Machine-learned estimates follow: all values approximate what the named method would give, and none is a calculation or measurement. Some random noise has been added.

In ML-estimated r2SCAN, the interface segregation energy associated with an interstitial Mn atom sitting between the ZrGe film and the Si(111) surface (remark: an idealized interface) is -2.6 eV.
In the case of a single Zn atom replacing Si at the interface that SiGe(100) forms with Rh (remark: an idealized interface), the bulk-to-interface transfer energy (dopant energy at the best interface site minus that in the semiconductor) from ML-estimated r2SCAN is -1.0 eV.
For the O interstitial in the interfacial region of Mo/Si(110) (remark: an idealized interface), the solute segregation energy (energy with the dopant at its preferred interface site less that with it in the semiconductor) at the ML-estimated r2SCAN level of theory is -0.38 eV.
At the ML-estimated r2SCAN level, the interface segregation energy for interstitial Na at the interface of Si(111) with an overlayer of Rh2Si (remark: an idealized interface) is -1.98 eV.
Note that the ML-estimated r2SCAN segregation energy per atom (most stable interface position minus a position inside the semiconductor) for one S atom in an interstitial position at the buried interface of TiRh3-covered Si(100) (remark: an idealized interface) is -3.8 eV.
The predicted segregation energy for Sb on a host lattice site placed at the GdSi2-on-Si(110) interface (remark: an idealized interface), using ML-estimated r2SCAN, is about -1.11 eV.
